{"compound": "AlS6Y3", "space_group": "Cmc2_1, orthorhombic", "system": "temperature: 300", "method": "ML-r2SCAN meta-GGA", "mean lattice thermal conductivity with one isotope of each element at 300 K by the Boltzmann equation in r2SCAN [W/(m K)]": 3.5}
{"compound": "AlCaOP", "space_group": "Pmc2_1, orthorhombic", "method": "ML-r2SCAN meta-GGA", "mean lattice thermal conductivity with one isotope of each element at 300 K by the Boltzmann equation in r2SCAN [W/(m K)]": 8.0}
{"compound": "AgSe4Tl", "space_group": "Pna2_1, orthorhombic", "method": "ML-r2SCAN+rVV10", "mean lattice thermal conductivity with one isotope of each element at 300 K by the Boltzmann equation in r2SCAN [W/(m K)]": 0.297}
{"compound": "FrPd2O3", "space_group": "R-3m", "method": "ML-r2SCAN meta-GGA", "mean lattice thermal conductivity with one isotope of each element at 300 K by the Boltzmann equation in r2SCAN [W/(m K)]": 6.3}
{"compound": "Be2ZnN2", "space_group": "C2/m", "system": "at 300 K", "method": "ML-r2SCAN meta-GGA", "isotopically pure lattice thermal conductivity [W/(m K)]": 13.5}
{"compound": "AgF3Pd", "space_group": "P2_1/m, monoclinic", "system": "at 300 K", "method": "ML-r2SCAN meta-GGA", "isotopically pure lattice thermal conductivity [W/(m K)]": 1.53}
{"compound": "CuF8Zn3", "space_group": "P-1, triclinic", "system": "at 300 K", "method": "ML-r2SCAN meta-GGA", "isotopically pure lattice thermal conductivity [W/(m K)]": 3.04}
{"compound": "NaMg2ScO4", "space_group": "R-3m", "system": "temperature: 300", "method": "ML-r2SCAN meta-GGA", "mean lattice thermal conductivity with one isotope of each element at 300 K by the Boltzmann equation in r2SCAN [W/(m K)]": 16.5}
{"compound": "NaBaAsS3", "space_group": "P-3", "system": "at 300 K", "method": "ML-r2SCAN+rVV10", "isotopically pure lattice thermal conductivity [W/(m K)]": 0.80}
{"compound": "CdCu2Ge4S10", "space_group": "I-42d, tetragonal", "system": "temperature: 300", "method": "ML-r2SCAN+rVV10", "mean lattice thermal conductivity with one isotope of each element at 300 K by the Boltzmann equation in r2SCAN [W/(m K)]": 2.42}
{"compound": "Ga2TeS4", "space_group": "I4/m", "method": "ML-r2SCAN meta-GGA", "mean lattice thermal conductivity with one isotope of each element at 300 K by the Boltzmann equation in r2SCAN [W/(m K)]": 6.4}
{"compound": "C7H7NO2S", "space_group": "P2_1/c, monoclinic", "system": "at 300 K", "method": "ML-r2SCAN meta-GGA", "isotopically pure lattice thermal conductivity [W/(m K)]": 1.47}
{"compound": "FeMn2NbO6", "space_group": "R3, rhombohedral", "system": "at 300 K", "method": "ML-r2SCAN+U", "isotopically pure lattice thermal conductivity [W/(m K)]": 4.9}
{"compound": "CdDy2S4", "space_group": "Fd-3m, cubic", "method": "ML-r2SCAN meta-GGA", "mean lattice thermal conductivity with one isotope of each element at 300 K by the Boltzmann equation in r2SCAN [W/(m K)]": 5.6}
{"compound": "silicon monoselenide", "space_group": "Cmc2_1, orthorhombic", "system": "temperature: 300", "method": "ML-r2SCAN+D4", "mean lattice thermal conductivity with one isotope of each element at 300 K by the Boltzmann equation in r2SCAN [W/(m K)]": 11.2}
{"compound": "Ba6TeS5", "space_group": "C2/m", "system": "at 300 K", "method": "ML-r2SCAN+rVV10", "isotopically pure lattice thermal conductivity [W/(m K)]": 3.5}